| compound | space group | case | functional | remark | result |
|---|---|---|---|---|---|
| BaTeS3 | Pnma | interstitial S, in the growth that favours it most | ML-r2SCAN+rVV10 with HSE06 band edges | further charges may be stable | formation energy for E_F in the middle of the band gap 0.9 eV |
| ZnSiAs2 | I-42d | P on Si's site | an ML model of the study of a defect (r2SCAN, against HSE06's band edges) | further charges may be stable | energy of formation of the defect with the Fermi energy at the gap centre, in the growth limit that favours it 1.1 eV |
| BeZnS2 | Pna21 | Cl on S's site, in the growth that favours it most | ML-r2SCAN with HSE06 band edges | further charges may be stable | formation energy for E_F in the middle of the band gap 0.9 eV |
| ZnAlAsSe | R3m | N on the As site (N_As) | an ML model of the study of a defect (r2SCAN, against HSE06's band edges, with one trapped carrier's self-interaction removed) | further charges may be stable | energy of formation of the defect with the Fermi energy at the gap centre, in the growth limit that favours it 2.0 eV |
| Ge8Te7Se | R3m | Ge interstitial (Ge_i), optimal growth conditions for forming the defect | ML-r2SCAN+rVV10 with HSE06 band edges | further charges may be stable | formation energy for E_F in the middle of the band gap 1.9 eV |
| Ge3TeSe2 | P3m1 | Se interstitial (Se_i), optimal growth conditions for forming the defect | ML-r2SCAN+rVV10 with HSE06 band edges | further charges may be stable | formation energy for E_F in the middle of the band gap 2.0 eV |
| NaInSb4 | Pnma | Na interstitial (Na_i), optimal growth conditions for forming the defect | ML-r2SCAN+rVV10 with HSE06 band edges | further charges may be stable | formation energy for E_F in the middle of the band gap 0.7 eV |